# Estimates from a network trained on simulations for possibly hypothetical materials

rhombohedral Ti₃V₄C₇ in R3; ML-DFT (r2SCAN); predicted band gap 0.00 eV
KScSiO4 in P31c; ML-DFT (r2SCAN); predicted band gap 4.95 eV
Ti4NbVAl2 in Amm2; ML-DFT (r2SCAN); predicted band gap 0.00 eV
rhombohedral Ca₂Ir₃Ga in R3̄m; ML-DFT (r2SCAN); predicted band gap 0.00 eV
monoclinic Nb₂O₃F₃ in Cm; ML-r2SCAN+rVV10; predicted band gap 0.00 eV
NiSc6Se5 in P-421m; ML-DFT (r2SCAN); predicted band gap 0.00 eV
ScTa4Zn5Fe5Rh2 in P3m1; ML-DFT (r2SCAN); predicted band gap 0.00 eV
orthorhombic Li₂CaGaF₇ in Imma; ML-DFT (r2SCAN); predicted band gap 7.19 eV
triclinic Sc₅AsS₆ in P1; ML-DFT (r2SCAN); predicted band gap 0.70 eV
orthorhombic Sc₈In₃PdS₁₆ in Imm2; ML-r2SCAN+rVV10; predicted band gap 0.16 eV
triclinic Ti₈I₈Cl₂₁F₃ in P1̄; ML-r2SCAN+rVV10; predicted band gap 1.17 eV
VSiAs in P4/nmm; ML-DFT (r2SCAN); predicted band gap 0.00 eV